Estimated by a model fitted to DFT

P3121 BeF2(10-11) on Fm-3m LiI(100)
functional: surrogate r²SCAN+rVV10
interface separation energy: 0.59 J m-2